- intermetallic Ti$_3$Ir$_2$Mg$_3$ (P$\bar{6}$2m): ML-DFT (r2SCAN) stiffness matrix element C$_{11}$ 199 GPa